| Formula | Space group | Theory | Remark | Result |
|---|---|---|---|---|
| single-layer WSSe (S side down) supported on In(001) | - | ML-r2SCAN+rVV10 with HSE06 band edges | this method failed a lab check | barrier height ΦBn 0.36 eV |
| I4/mcm Zr2Si(101) on I41/a ZrGeO4(001) | - | ML-r2SCAN+rVV10 | this method failed a lab check | W_sep 2.26 J m⁻² |
| Pd2Ag5MnO12 | #189 | ML-r2SCAN+U | - | bulk modulus B 138 GPa |
| Al(110)/CaS(100) interface | - | ML-r2SCAN+rVV10 with HSE06 band edges | this method failed a lab check | barrier height ΦBn 0.77 eV |